# Output of a DFT surrogate for possibly hypothetical materials (not calculations)

formula & symmetry & case & theory & remark & result \\
\hline
ZnC9N & R-3m & (0001) surface & ML-DFT (r2SCAN) & - & vacuum work function 4.16 eV \\
LaY2ScTe4 & P2/m & - & ML-hybrid DFT (HSE06) & - & estimated band gap E$_g$ 0.00 eV \\
Sc2CoAl4Rh2 & P-1 & - & ML-DFT (r2SCAN) & - & bulk modulus B 125 GPa \\
amorphous Ti0.5Y0.5O1.27N0.32 on monolayer MoS2 & - & - & ML-r²SCAN with hybrid band edges & a learned potential made the glass; this method failed a lab check & electron barrier height 2.03 eV \\
ZrGeO$_4$ & I$\bar{4}$m2, #119 & oxygen interstitial migration, path: the easiest & ML-HSE06 on a learned potential's paths & - & migration energy ΔE$_m$ 1.13 eV \\
UK$_2$S$_4$ & I4/mmm, #139 & - & ML-DFT (r2SCAN) & - & clamped-ion dielectric permittivity ε(∞) 6.60 \\
c-BN(001) covered by Ru & - & - & ML-DFT (r2SCAN) & - & specific interfacial energy 4.86 J m⁻² \\
IrGa on Si(111), with segregated La & - & - & ML-DFT (r2SCAN) & - & specific interfacial energy -0.54 J m⁻² \\
CaBa$_3$Cs$_4$As$_3$P & C2, #5 & barium–cesium anti-site defect pair, charge: 0 & ML-r²SCAN+rVV10 & - & swap energy ΔE$_{swap}$ for two nearby atoms 0.16 eV \\
amorphous Si78Ta22 oxynitride with 12% N & - & - & ML-DFT (r2SCAN) & a learned potential made the glass & formation energy -2.64 eV/atom \\
Nb$_5$N$_4$ & P31m, #157 & (2$\bar{1}$$\bar{1}$3)-oriented surface & ML-DFT (r2SCAN) & - & surface energy σ 2.25 J m⁻² \\
Ge with an a-Nb$_{0.8}$Sr$_{0.2}$O$_{1.89}$N$_{0.21}$ overlayer & - & - & ML-r²SCAN with hybrid band edges & a learned potential made the glass; this method failed a lab check & electron barrier height 1.19 eV \\